Formula, Symmetry, Theory, Absorption of a small sphere in water (700 to 1350 nm) [μm²/μm³]
Hf₆Ru₅Cu, "Immm, #71", ML-r2SCAN meta-GGA, 4.94
CuZr₄Nb, "P3̄m1, #164", ML-r2SCAN meta-GGA, 3.74
Zr₂ZnP, "P2₁/m, #11", ML-r2SCAN meta-GGA, 5.98
LiLaSn, "P6₃mc, #186", ML-r2SCAN meta-GGA, 4.38
La₃IrGe₃Sn₂, "P6̄2m, #189", ML-r2SCAN meta-GGA, 5.16
SrMg₆In₄, "P6̄m2, #187", ML-r2SCAN meta-GGA, 3.51
Y₄MnIn₃, "P4/mmm, #123", ML-r2SCAN meta-GGA, 5.85
Al₆V₁₆Zn₈Si₂Pt, "P3m1, #156", ML-r2SCAN meta-GGA, 4.20
Sr₈RhAg₂, "C2/m, #12", ML-r2SCAN meta-GGA, 8.26
Ca₃Pd₄Ga₄, "Immm, #71", ML-r2SCAN meta-GGA, 4.62
Y2Ru2Ge, C2/c, ML-r2SCAN meta-GGA, 3.96
V₄Ga₂N, "I4₁/amd, #141", ML-r2SCAN meta-GGA, 4.00
Zr₆FeAg₂, "P6̄2m, #189", ML-r2SCAN meta-GGA, 4.65
ScZrNi2, Amm2, ML-r2SCAN meta-GGA, 5.23
Y₄GeS₂, "Cmcm, #63", ML-r2SCAN meta-GGA, 9.8
SrPtSi₃, "I4mm, #107", ML-r2SCAN meta-GGA, 5.52